the ordered Pd3Te0.5Se0.5(001) surface in Amm2 was studied in ML-r2SCAN meta-GGA, where its surface energy equals 0.7 J/m2.
NaCl (100) on top of Zr3GeO8 (001) was studied in ML-r²SCAN+rVV10 with HSE06 band edges, where its valence offset (film less substrate) equals 0.2 eV.